Machine-learning estimates for known or invented materials (not first-principles results).

ML-r2SCAN with HSE06 band edges run on C10H10BrNS in P-1, O on N's site (remark: further charges may be stable) finished: (+1/0) defect level above the top of the valence band = 1.2 eV
ML-r2SCAN with HSE06 band edges run on β-Mg2V2O7, Se substitutional on vanadium (Se_V) (remark: further charges may be stable) finished: (+1/0) defect level above the top of the valence band = 2.8 eV
ML-DD-RSH-CAM run on Ba3Ge2P4 in P2_1/c, monoclinic, P monovacancy (V_P) (remark: further charges may be stable) finished: (+1/0) defect level above the top of the valence band = 1.4 eV
ML-HSE06 run on Rb4SrCa2Cd3O8 in Imm2, orthorhombic, Li substitutional on Ca (Li_Ca) (remark: further charges may be stable) finished: (+1/0) defect level above the top of the valence band = 0.4 eV
ML-r2SCAN with HSE06 band edges run on Al2GeO4F2 in Pnma, Ta on Ge's site (remark: further charges may be stable) finished: (+1/0) defect level above the top of the valence band = 5.1 eV
ML-r2SCAN with HSE06 band edges run on wurtz-stannite Cu2HgSiSe4, Nd substitutional on Hg (Nd_Hg) (remark: further charges may be stable; 4f levels left out) finished: (+1/0) defect level above the top of the valence band = 1.0 eV
ML-HSE06 run on W3Te2Se4 in P-6m2, hexagonal, F substitutional on Te (F_Te) (remark: further charges may be stable) finished: (+1/0) defect level above the top of the valence band = 1.0 eV
ML-DD-RSH-CAM run on Cd5SeS4 in R3m, interstitial H (remark: further charges may be stable) finished: (+1/0) defect level above the top of the valence band = 2.2 eV
ML-r2SCAN with HSE06 band edges run on Cd2GeSiP4 in I-4, Fe on Cd's site (remark: further charges may be stable) finished: (+1/0) defect level above the top of the valence band = 0.2 eV
ML-r2SCAN with HSE06 band edges run on AlAsO4 in I4_1md, tetragonal, O monovacancy (V_O) (remark: further charges may be stable) finished: (+1/0) defect level above the top of the valence band = 2.2 eV
ML-r2SCAN+rVV10 with HSE06 band edges run on AgAsP2S6 in R-3, rhombohedral, F substitutional on S (F_S) (remark: further charges may be stable) finished: (+1/0) defect level above the top of the valence band = 1.2 eV
ML-r2SCAN+rVV10 with HSE06 band edges run on MoTe2 in R3m, rhombohedral, H at an interstitial site (H_i) (remark: further charges may be stable) finished: (+1/0) defect level above the top of the valence band = 1.0 eV
ML-DD-RSH-CAM run on Mg3Zn3As4 in R-3c, rhombohedral, As monovacancy (V_As) (remark: further charges may be stable) finished: (+1/0) defect level above the top of the valence band = 0.8 eV
ML-r2SCAN+rVV10 with HSE06 band edges run on Ba2MgBi2 in Cmc2_1, orthorhombic, Mn substitutional on Bi (Mn_Bi) (remark: further charges may be stable) finished: (+1/0) defect level above the top of the valence band = 0.1 eV
ML-r2SCAN with HSE06 band edges run on Ba7Zr(BO3)6 in R-3, rhombohedral, Si substitutional on B (Si_B) (remark: further charges may be stable) finished: (+1/0) defect level above the top of the valence band = 4.0 eV
ML-HSE06 run on MgNb2O6 in Pbcn, interstitial Nb (remark: further charges may be stable) finished: (+1/0) defect level above the top of the valence band = 4.0 eV
ML-HSE06 run on MgHg3S4 in P-43m, cubic, Hg-on-S antisite defect (Hg_S) (remark: further charges may be stable) finished: (+1/0) defect level above the top of the valence band = 1.4 eV
ML-HSE06 run on ScSe2 in C2/m, monoclinic, Cl substitutional on Se (Cl_Se) (remark: further charges may be stable) finished: (+1/0) defect level above the top of the valence band = 0.9 eV
ML-HSE06 run on CdSnAsP in I212121, Al on Sn's site (remark: further charges may be stable) finished: (+1/0) defect level above the top of the valence band = 0.0 eV
ML-r2SCAN with HSE06 band edges run on Ca27Po2S25 in Immm, orthorhombic, Ta substitutional on Po (Ta_Po) (remark: further charges may be stable) finished: (+1/0) defect level above the top of the valence band = 0.8 eV
ML-HSE06 run on Cd3SeS2 in Fdd2, orthorhombic, Cl substitutional on Se (Cl_Se) (remark: further charges may be stable) finished: (+1/0) defect level above the top of the valence band = 1.9 eV
ML-DD-RSH-CAM run on monoclinic double perovskite Sr2CaMoO6, La substitutional on Sr (La_Sr) (remark: further charges may be stable) finished: (+1/0) defect level above the top of the valence band = 4.0 eV
ML-HSE06 run on Mg2VN3 in Cmc2_1, orthorhombic, Mn substitutional on Mg (Mn_Mg) (remark: further charges may be stable) finished: (+1/0) defect level above the top of the valence band = 1.2 eV
ML-r2SCAN with HSE06 band edges run on distorted perovskite CaHfS3, native Ca interstitial (Ca_i) (remark: further charges may be stable) finished: (+1/0) defect level above the top of the valence band = 2.3 eV